Learned estimates of DFT results for real and hypothetical materials

ML-r2SCAN+rVV10 gives Zn24Sb14Se62 glass (remark: a learned potential made the glass) a formation energy of -0.32 eV/atom.
ML-r2SCAN+rVV10 gives Fm-3m Ir(100) on C2/m Zn2V2O7(111) (remark: this method failed a lab check) a work of separation W_sep of 1.68 J/m2.
ML-DFT-r2SCAN gives RbLi2Ca3Al3O9 (C2/c) an optical dielectric constant of 2.95.
ML-r2SCAN and r2SCAN+rVV10 gives BeCdSeS (P3m1) an optical dielectric constant of 5.77.
ML-DFT-r2SCAN gives SrRh2As2 (Pnma) an intrinsic resistivity at 300 K of 83 μΩ-cm.
ML-r2SCAN+rVV10 gives I4/mmm Bi2O2Te(103) on R3m MoS2(0001) (remark: this method failed a lab check) a work of separation W_sep of 0.34 J/m2.
ML-r2SCAN with HSE06's shift gives (PbO)0.38(ZrO2)0.37(SiO2)0.25 glass (remark: a learned potential made the glass; this method failed a lab check) an estimated Tauc optical gap of 3.82 eV.
ML-DFT-r2SCAN gives CaY2Pd4Pt6 (Fmmm) an estimated Eg of 0.00 eV.